Surrogate-model predictions

compound & space group & system & theory & migration barrier [eV] \\
\hline
hexagonal ZnO & P6₃mc, no. 186 & bromine interstitial migration, wurtzite, charge state +3 & ML-r2SCAN & 0.94 \\
CdTe & F-43m & W migration by the vacancy mechanism, zinc-blende, on Cd's site, paired with a vacancy of Cd, charge +2 & ML-estimated r2SCAN & 1.82 \\
orthorhombic HfO₂ & Pca2₁, no. 29 & indium interstitial migration, polar orthorhombic, charge state +3 & estimated HSE06 & 2.17 \\
cubic BN & F-43m, no. 216 & chromium interstitial migration, zinc-blende, charge state +1 & ML-estimated r2SCAN & 1.75 \\